Estimates, from a fitted model

# ML-estimated volume per atom [Å³/atom]; ML-estimated bulk modulus B [GPa]
FeMn2: 12.07, 130
CsBaBe2B2O6F: 13.12, 58
NdAl₂Dy₂: 25.6, 58
Ba₃FeNb₂O₉: 13.70, 140
N2I11O5F3: 26.0, 14
K3Ti2S3O13: 14.37, 43
Li₂In₂B₂WO₁₀: 10.70, 110
SrFeF₆: 12.62, 59
RbNiSe₂O₇: 14.97, 35
Y₂TaTiO₇: 12.23, 160
SmTe₄H₅SeN₂O₇: 14.89, 34
RbZnP2H2ClO6: 14.48, 32
Cu₄Sn₃Hg₂Ge₃Te₁₂: 28.5, 39
Tl₂Cu: 21.9, 50
ZnSe3In2O: 23.8, 43
CeAlCr: 20.4, 66
CsLaNiC6N6: 19.10, 32
GaMg₀.₂Zn₀.₂Co₁.₄O₄: 9.60, 210
Li₂RhPb: 15.98, 73
CaZn₂Sn₂: 23.0, 53
BaSiAs₂O₈: 13.42, 68
Cs₂ZnTe₂: 42.3, 16
SbH₆N₃Se₂I₂Cl: 18.87, 12
YbMnBi: 25.6, 43